a-Si$_{0.62}$Al$_{0.18}$B$_{0.13}$Zr$_{0.07}$O$_{1.581}$N$_{0.176}$ / ML-r2SCAN (remark: a learned potential made the glass) / zero-frequency dielectric constant: 5.28
monoclinic Be$_{10}$In$_2$Ga$_3$Ag$_5$Se$_{20}$ (space group Cm, No. 8) / ML-r2SCAN+rVV10 / isotope-pure κ$_{ph}$ at T = 300 K, averaged over directions (BTE, r2SCAN): 2.17 W m-1 K-1
In$_{0.375}$Ga$_{0.625}$As/In$_{0.25}$Al$_{0.75}$As$_{0.5625}$Sb$_{0.4375}$ heterojunction (substrate: GaAs(001)) / ML-HSE06 + SOC (remark: this method failed a lab check) / VBO (first layer relative to the second layer): -0.24 eV
cubic Ga$_4$SnTe$_4$ (111) (space group Pa$\bar{3}$, No. 205) / ML-r2SCAN / IP: 5.28 eV
monoclinic Al$_7$O$_{10}$ (space group C2/m, No. 12) / ML-r2SCAN / hole effective mass: 5.2 m₀
hexagonal SmAuP (space group P$\bar{6}$m2, No. 187) / ML-r2SCAN / ρ(300 K): 50 uOhm cm
tetragonal AgCuCdSnS$_4$ (space group I$\bar{4}$, No. 82), point defect V$_{Ag}$ / ML-HSE06 (remark: further charges may be stable) / trap level E$_t$ − E$_v$ (0/1−): 0.05 eV
tetragonal ZrIr$_4$Sn$_6$ (100) (space group I$\bar{4}$2m, No. 121) / ML-RPBE / adsorption energy of atomic nitrogen at the GGA-RPBE level: -0.05 eV
orthorhombic ordered BaSe$_{0.75}$S$_{0.25}$ (space group Pmmm, No. 47), point defect V$_{S}^{×}$, S-rich / ML-r2SCAN+rVV10 / E$_f$: 5.24 eV
SrHfO3/NaSbO3 on K0.5Na0.5NbO3(001) / an ML model of a dielectric-dependent hybrid + SOC (remark: this method failed a lab check) / CBO (second layer relative to the first layer): -3.62 eV
tetragonal Ba$_2$MnSi$_2$S$_7$ (space group P$\bar{4}$2$_1$m, No. 113) / ML-r2SCAN+U (remark: without LO-TO splitting) / highest Γ-point phonon frequency: 575 1/cm
triclinic TiHfWO$_7$ (space group P$\bar{1}$, No. 2) / ML-r2SCAN+rVV10 / heat of formation: -3.06 eV per atom
monoclinic V$_5$Pt (010) (space group C2/m, No. 12) / ML-r2SCAN / surface energy per unit area: 2.76 J/m²
AlPO4 (space group P3121), Be on Al's site, in the growth that favours it most / ML-r2SCAN with HSE06 band edges (remark: further charges may be stable) / defect formation enthalpy with the Fermi energy at midgap: 0.01 eV
tetragonal Sr$_3$Zn$_4$Pd$_7$PtAu$_3$ (space group P4/mbm, No. 127) / ML-r2SCAN / predicted band gap: 0.00 eV
Ba2SnTe4 (space group Pbam) / ML-r2SCAN+rVV10 / modulus of rigidity: 12.7 GPa
orthorhombic Ra$_{24}$Sb$_9$As$_3$O$_4$ (space group Cmmm, No. 65) / ML-HSE06 / predicted band gap: 0.21 eV
monoclinic Hg$_{24}$Cd$_7$CrSe$_{32}$ (space group Cm, No. 8) / ML-r2SCAN+rVV10 / heat of formation: -0.32 eV per atom
antifluorite-type Li$_2$O(110) with a Ru(0001) overlayer / ML-r2SCAN+rVV10 with HSE06 band edges / barrier height Φ$_{Bn}$: 3.61 eV
tetragonal Sc$_3$GaS$_6$ (space group P$\bar{4}$m2, No. 115), at 300 K / ML-r2SCAN / monoisotopic lattice thermal conductivity: 6.4 W m-1 K-1
Ca16NdAs5S11 (space group I-4m2) / ML-r2SCAN / ρ(300 K): 58 uOhm cm
a-(Ta$_2$O$_5$)$_{0.399}$(HfO$_2$)$_{0.378}$(BaO)$_{0.224}$ / ML-r2SCAN with HSE06's shift (remark: a learned potential made the glass; this method failed a lab check) / predicted optical gap E$_{opt}$ from Tauc extrapolation: 4.90 eV
rhombohedral Zn$_4$Sb$_2$Ir$_2$Pd$_5$Au$_7$ (space group R$\bar{3}$m, No. 166) / ML-HSE06 / predicted band gap: 0.00 eV
orthorhombic Ag$_3$NbTe$_2$S$_2$ (space group Cmm2, No. 35), point defect Y$_{Ag}$ / ML-HSE06 (remark: further charges may be stable) / trap level E$_t$ − E$_v$ (1+/0): 0.95 eV